Machine-learning estimates, not calculations

surrogate r²SCAN+rVV10 predicts that rhombohedral Ni₃Se₂(101̄1) with an orthorhombic PtGe(011) overlayer has a work per unit area to separate the interface into two free surfaces of 1.1 J m⁻².
surrogate r²SCAN+rVV10 predicts that the Si-terminated La₂SiO₅(010) (X1 oxyorthosilicate type)/Sn(100) interface (remark: this method failed a lab check: a work of adhesion's change between two substrates) has a reversible work per unit area to separate the interface into two free surfaces of 0.5 J m⁻².